Estimated by a model fitted to DFT

## beta-Si3N4 (P63/m), one Al atom in place of a host Si atom with the Be_i defect as its nearest neighbour
ML-estimated HSE06 results
binding energy in the neutral charge state: 3.23 eV

## anatase TiO2 (I41/amd), Li-on-Ti substitution directly beside an extra O atom between lattice sites
ML-predicted HSE06 results
binding energy in the neutral charge state: 1.38 eV

## baddeleyite-type HfO2, Nb on Hf's site next to Ti on Hf's site
estimated HSE06 results
binding energy (positive if they attract) (Nb_Hf(-1) + Ti_Hf(-2) → Nb_Hf–Ti_Hf(-3)): -0.35 eV

## α-quartz SiO2, interstitial C next to interstitial Cu
estimated HSE06 results
Fermi-level-dependent binding energy at mid-gap: 1.31 eV

## 4H-SiC, Be on C's site next to S on C's site
ML-predicted HSE06 results
fixed-charge binding energy (q = +1): 1.29 eV

## β-Ga2O3, La replacing a Ga atom next to a N_i interstitial
ML-predicted HSE06 results
binding energy (Fermi level at mid-gap): 0.14 eV

## wurtzite GaN, complex of a Hf atom occupying a Ga site and an extra, interstitial N atom
surrogate HSE06 results
pair binding energy at total charge +1: 0.57 eV

## Hf0.5Zr0.5O2 in hafnia's polar orthorhombic form, with Hf and Zr in alternate (001) planes, nearest-neighbour configuration of C occupying one Hf site and substitutional La on the Zr site
ML-estimated HSE06 results
binding energy (Fermi level at the host's own trapped hole's level): 0.86 eV

## α-Al2O3 (R-3c), Fe at an Al site paired with a Nb_Al substitution
ML-HSE06 results
reaction energy gain for Fe_Al(-1) + Nb_Al(+1) → Fe_Al–Nb_Al(0): 1.06 eV

## bixbyite In2O3, Ge substituting for In paired with Sr in place of one In atom
ML-HSE06 results
binding energy (positive if they attract) (Ge_In(+1) + Sr_In(-1) → Ge_In–Sr_In(0)): 0.62 eV

## monoclinic ZrO2 (P21/c), nearest-neighbour pair of a single C interstitial and the In-on-Zr substitution
surrogate HSE06 results
binding energy for In_Zr(-1) + C_i(+1) → In_Zr–C_i(0): 0.58 eV

## h-BN (P63/mmc), Re replacing a B atom beside Ni replacing a B atom
ML-HSE06 results
binding energy of the -1 complex: 1.74 eV